Estimated by a model fitted to DFT

Crystal	Method	Remark	Work of separation [J m⁻²]
LiF(001) (rock salt structure) with a Sb(0001) overlayer	ML-estimated r2SCAN+rVV10	this method failed a lab check: a work of adhesion's change between two substrates	0.24